Estimated by a model fitted to DFT

## orthorhombic ZnSiN$_{2}$ (010)/orthorhombic AlInN$_{2}$ (010) [wurtzite (10-10)] junction
estimated r2SCAN+rVV10 results
ideal work of separation: 2.32 J/m2

## L12 ThRh$_{3}$ (111)/hexagonal Ta$_{5}$N$_{6}$ (0001) junction
estimated r2SCAN+rVV10 results
ideal work of separation: 3.18 J/m2

## Rh(001) on YB-ended YB2(11−21) (aluminium diboride structure)
estimated r2SCAN+rVV10 results
remark: this method has passed no lab check, and failed one on pairs that react
ideal work of separation: 4.86 J/m2

## tetragonal Hf$_{2}$Ge (101)/bcc Mo (110) junction
estimated r2SCAN+rVV10 results
ideal work of separation: 4.33 J/m2

## tetragonal NbAs (101)/4H SiC (10$\bar{1}$0) junction
estimated r2SCAN+rVV10 results
remark: this method failed a lab check: work of separation
ideal work of separation: 2.74 J/m2

## P-6m2 MoP(10-10) on P-3m1 HfS2(0001)
estimated r2SCAN+rVV10 results
remark: this method failed a lab check: work of separation
ideal work of separation: 0.41 J/m2

## Pu2C3-type Y$_{2}$C$_{3}$ (100)/tetragonal K$_{2}$MgH$_{4}$ (001) junction
estimated r2SCAN+rVV10 results
remark: this method failed a lab check: work of separation
ideal work of separation: 0.63 J/m2

## cubic YP (100)/cubic Cs$_{2}$SnCl$_{6}$ (110) junction
estimated r2SCAN+rVV10 results
remark: this method failed a lab check: work of separation
ideal work of separation: 0.43 J/m2

## cubic TiW (111) [bcc (111)]/hexagonal Dy (10$\bar{1}$0) junction
estimated r2SCAN+rVV10 results
ideal work of separation: 3.55 J/m2

## rutile RuO$_{2}$ (100)/cubic Cu$_{3}$Au (100) junction
estimated r2SCAN+rVV10 results
ideal work of separation: 2.16 J/m2

## Fd-3m HfMo2(110) on I4/mmm TaNi2(001)
estimated r2SCAN+rVV10 results
ideal work of separation: 4.73 J/m2

## cubic PtSn$_{2}$ (111)/orthorhombic CaTiO$_{3}$ (010) junction
estimated r2SCAN+rVV10 results
remark: this method failed a lab check: work of separation
ideal work of separation: 0.77 J/m2

## orthorhombic SrGd$_{2}$O$_{4}$ (001)/trigonal CdAs$_{2}$O$_{6}$ (10$\bar{1}$0) junction
estimated r2SCAN+rVV10 results
ideal work of separation: 1.84 J/m2

## orthorhombic Cu$_{2}$SnTe$_{3}$ (101)/hexagonal WN (0001) junction
estimated r2SCAN+rVV10 results
ideal work of separation: 2.45 J/m2

## CuZn (110)/AlN (10$\bar{1}$0)
estimated r2SCAN+rVV10 results
remark: this method failed its lab check
ideal work of separation: 1.87 J/m2

## Sr (001)/C49-structured TiSi$_{2}$ (001)
estimated r2SCAN+rVV10 results
remark: this method has passed no lab check, and failed one on pairs that react
ideal work of separation: 1.43 J/m2

## orthorhombic V$_{3}$B$_{4}$ (110)/hexagonal AlB$_{2}$ (10$\bar{1}$2) junction
estimated r2SCAN+rVV10 results
ideal work of separation: 3.95 J/m2

## P63/mcm Y5Ge3(10-10) on Fm-3m Na2Te(110)
estimated r2SCAN+rVV10 results
remark: this method failed a lab check: work of separation
ideal work of separation: 1.02 J/m2

## Tl (0001)/Mo$_{2}$C (111)
estimated r2SCAN+rVV10 results
remark: this method has passed no lab check, and failed one on pairs that react
ideal work of separation: 1.93 J/m2

## tetragonal Ti$_{3}$Ge (101)/wurtzite-derived Zn$_{2}$PN$_{3}$ (100) junction
estimated r2SCAN+rVV10 results
remark: this method failed a lab check: work of separation
ideal work of separation: 3.04 J/m2

## tetragonal FePt (101)/rhombohedral AlF$_{3}$ (0001) junction
estimated r2SCAN+rVV10 results
remark: this method failed a lab check: work of separation
ideal work of separation: 0.63 J/m2

## orthorhombic NbB (010)/rhombohedral Y$_{6}$WO$_{12}$ (01$\bar{1}$2) junction
estimated r2SCAN+rVV10 results
remark: this method failed a lab check: work of separation
ideal work of separation: 2.04 J/m2

## CuAu (101)/CaTiO$_{3}$ (100)
estimated r2SCAN+rVV10 results
remark: this method failed a lab check: a work of adhesion's change between two substrates
ideal work of separation: 0.72 J/m2

## tetragonal Ta$_{2}$B (001)/A15 Nb$_{3}$Au (100) junction
estimated r2SCAN+rVV10 results
ideal work of separation: 4.81 J/m2

## Ti (0001)/YTaO$_{4}$ ($\bar{1}$11)
estimated r2SCAN+rVV10 results
remark: this method failed a lab check: a work of adhesion's change between two substrates
ideal work of separation: 2.45 J/m2

## Ga (010)/NiGe (111)
estimated r2SCAN+rVV10 results
remark: this method has passed no lab check, and failed one on pairs that react
ideal work of separation: 1.91 J/m2

## Pm-3m YPt3(110) on Pnma PtGe(011)
estimated r2SCAN+rVV10 results
ideal work of separation: 3.04 J/m2

## cubic TbHg (111)/cubic Ir (100) junction
estimated r2SCAN+rVV10 results
ideal work of separation: 4.45 J/m2

## cubic Ni$_{3}$Ge (110)/CsCl-type NdCd (100) junction
estimated r2SCAN+rVV10 results
ideal work of separation: 3.91 J/m2

## bcc Cr (100)/bcc K (110) junction
estimated r2SCAN+rVV10 results
ideal work of separation: 0.71 J/m2

## La (111)/B-ended AlB$_{2}$ (0001)
estimated r2SCAN+rVV10 results
remark: this method has passed no lab check, and failed one on pairs that react
ideal work of separation: 3.74 J/m2

## cubic ZrRu (110)/ZrSi2-type HfGe$_{2}$ (001) junction
estimated r2SCAN+rVV10 results
ideal work of separation: 3.06 J/m2